Estimates for ideal, clean interfaces

Compound  Theory  Remark  Work of separation [J/m^2]
film of Ta4AlC3(0001) (P63/mmc) on Ge2ON2(110) (Cmc21)  ML-r²SCAN+rVV10  this method failed a lab check: work of separation  3